A fitted model's guesses for possibly hypothetical materials (not simulated directly).

B1 Mg1 O3 Rb1 (space group C2/m, #12); ML-r2SCAN (remark: without LO-TO splitting); highest phonon wavenumber at q = 0 (without LO–TO splitting) 1329 1/cm
B1 Fe1 O3 (space group R-3c, #167); ML-r2SCAN0 (remark: without LO-TO splitting); highest phonon wavenumber at q = 0 (without LO–TO splitting) 1290 1/cm
Mn4CrGa3C4F20 (space group P3m1); ML-r2SCAN+U (remark: without LO-TO splitting); highest phonon wavenumber at q = 0 (without LO–TO splitting) 1283 1/cm
Ba1 Ca1 F6 V1 (space group P-31c, #163); ML-r2SCAN+U (remark: without LO-TO splitting); highest phonon wavenumber at q = 0 (without LO–TO splitting) 472 1/cm